ML estimates for real and hypothetical materials (not first-principles results)

- Hf$_5$Sb [C2/m]: ML-r2SCAN meta-GGA shear modulus 50 GPa
- V9CuGeTe8 [I-42d]: ML-r2SCAN meta-GGA estimated band gap 0.00 eV